Estimates, from a fitted model

For each compound: ML-estimated band gap [eV]; ML-estimated shear modulus [GPa]
scandium hafnium nickel antimonide (Sc<sub>0.75</sub>Hf<sub>0.25</sub>NiSb) | 0.38, 65
sodium zinc fluoride (Na<sub>2</sub>ZnF<sub>4</sub>) | 7.7, 23.5
calcium aluminum phosphide (Ca<sub>3</sub>AlP<sub>3</sub>) | 1.8, 35.2
GaLiS<sub>4</sub>Si | 3.9, 20.4
CuBiBrO2 | 1.6, 24.0
FeZnMo3S8 | 0.78, 41.1
Ba<sub>2</sub>As<sub>0.48</sub>Sb<sub>1.52</sub>S<sub>5</sub> [P2<sub>1</sub>] | 1.8, 16.5
KGaGeO4 | 5.3, 25.3